ML-DFT (r2SCAN) predicts that orthorhombic InK<sub>2</sub>NaO<sub>3</sub> in Cmme has a density of 3.62 g/cm³.